Task: estimate the ML-r²SCAN+rVV10 result for MAX-phase Ti2AlN(0001) covered by monoclinic InGa3N4(010) [wurtzite (11-20)] (remark: this method failed a lab check).
Answer: work of separation 4.18 J m-2

Task: estimate the ML-r²SCAN result for BeAl2Sb12N4 (Imma, orthorhombic).
Answer: modulus of rigidity 19.5 GPa

Task: estimate the ML-r²SCAN result for a Sc5Si3 contact to aluminum arsenide (001).
Answer: interfacial energy γ -0.02 J m-2

Q: What does ML-r²SCAN give for CsRbCuF4 (Cmcm, orthorhombic)?
A: The electron effective mass is 4.5 m0.

Q: What does ML-r²SCAN+rVV10 give for amorphous Ge27Se40S19Te14 (remark: a learned potential made the glass)?
A: The formation energy per atom is -0.16 eV/atom.

Q: What does ML-HSE give for Cs2Cu2ThS4 (C2/m, monoclinic)?
A: The ε_inf is 5.04.

Q: What does ML-r²SCAN give for C6H4N2O7U (P2_12_12_1, orthorhombic)?
A: The electron effective mass is 41 m0.

Q: What does ML-r²SCAN+rVV10 give for ML zirconium trisulfide on a thallium(10-10) electrode?
A: The unrelaxed work of separation W_sep is 0.43 J m-2.

Task: estimate the ML-r²SCAN+rVV10 result for the (11-1) facet of BaPb7Ti12O32 (Cm, monoclinic).
Answer: surface energy 0.90 J m-2

Q: What does ML-r²SCAN+rVV10 give for C6Zn12CdO14S2 (P-1, triclinic)?
A: The modulus of rigidity is 24.2 GPa.

Q: What does ML-HSE give for the (012) facet of TlBa2LaHf4O12 (Pm, monoclinic) (from the bulk band edges)?
A: The VBM depth below vacuum is 5.75 eV.

Q: What does ML-r²SCAN+rVV10 give for bcc chromium(100) covered by monoclinic lithium orthotantalate (001) (remark: this method failed a lab check)?
A: The work of separation is 2.30 J m-2.

Q: What does ML-r²SCAN with hybrid band edges give for amorphous Sr0.9Ti0.1O1.1 on Ge (remark: a learned potential made the glass; this method failed a lab check)?
A: The electron injection barrier is 1.99 eV.

Q: What does ML-r²SCAN give for Ba3Sc4Zn3Se5O7 (Pmmn, orthorhombic)?
A: The electron effective mass is 1.05 m0.

Task: estimate the ML-r²SCAN with HSE06's shift result for 53.3PbO·22.8WO3·8.7La2O3·15.2HfO2 glass (remark: a learned potential made the glass; this method failed a lab check).
Answer: predicted Tauc bandgap Eg 3.38 eV

Task: estimate the ML-r²SCAN result for the (310) facet of BiGe3S4 (Pm-3n, cubic).
Answer: surface energy 0.07 J m-2